Estimated by a model fitted to DFT

Ge₃N₄ (10-10) (P31c) on an YScO₃ (001) (Pnma) substrate by ML-estimated r2SCAN+rVV10 => work of separation W_sep 2.81 J/m^2
BaSnO₃ (110) (Pm-3m) on a BiFeO₃ (11-20) (R3c) substrate by ML-estimated r2SCAN+rVV10 => work of separation W_sep 2.97 J/m^2
ScNiBi (110) (F-43m) on a Rb₂P₃ (111) (Fmmm) substrate by ML-estimated r2SCAN+rVV10 => work of separation W_sep 1.14 J/m^2
Ti(0001) on YVO4(100) (zircon structure) by ML-estimated r2SCAN+rVV10 (remark: this method failed a lab check: a work of adhesion's change between two substrates) => work of separation W_sep 2.9 J/m^2
K₂SnCl₆ (110) (Fm-3m) on a Ca₃SnO (110) (Pm-3m) substrate by ML-estimated r2SCAN+rVV10 => work of separation W_sep 1.38 J/m^2
HoTl (111) (Pm-3m) on a PdSb₂ (111) (Pa-3) substrate by ML-estimated r2SCAN+rVV10 => work of separation W_sep 2.74 J/m^2
CoSn₂ (101) (I4/mcm) on a NdCd (100) (Pm-3m) substrate by ML-estimated r2SCAN+rVV10 => work of separation W_sep 2.48 J/m^2
MoO₂ (010) (P2₁/c) on an YAg (110) (Pm-3m) substrate by ML-estimated r2SCAN+rVV10 => work of separation W_sep 2.58 J/m^2